Neural-network predictions for real and hypothetical materials:

When La4SrTe5 in I4/m, no. 87 is calculated with ML-r2SCAN+rVV10, the hyperbolic window width is 0.000 eV.

When Ti6Fe12Si7 in P-62m, no. 189 is calculated with ML-DFT-r2SCAN, the hyperbolic window width is 0.000 eV.